Output of a DFT surrogate for real and hypothetical materials (not simulated directly):

ML-r²SCAN run on MgPtAl (P63/mmc) finished: plasma frequency = 7.13 eV
ML-r2SCAN with HSE06 band edges run on SrIn2O4 (P21/c), N on O's site (remark: further charges may be stable) finished: transition level above valence band (+1/0) = 1.34 eV
an ML model of a dielectric-dependent hybrid + spin-orbit coupling run on SrZrO₃/LaInₓY₁₋ₓO₃ (x = 0.25), pseudomorphic on BaHf₀.₅Ge₀.₅O₃(001) (remark: this method failed a lab check) finished: electron barrier from the first layer into the second = 0.98 eV
ML-r2SCAN+rVV10 with HSE06 band edges run on 1L Bi₂Se₃ in contact with Sb(0001) (remark: this method failed a lab check) finished: electron barrier = -0.72 eV
ML-r²SCAN run on melt-quenched amorphous Fe-B-P (19 at.% B and 11 at.% P, balance Fe) (remark: a learned potential made the glass) finished: density = 7.01 g/cm³
ML-r²SCAN run on orthorhombic Mg₄AgAu₂ (Ccc2, orthorhombic) finished: formation energy = -0.42 eV per atom
ML-HSE run on amorphous Ga29Se71 (remark: a learned potential made the glass) finished: estimated gap without tail states = 1.99 eV
ML-r²SCAN run on cubic CrFeTc₂(331) (Fm3̄m, cubic) finished: work function = 4.43 eV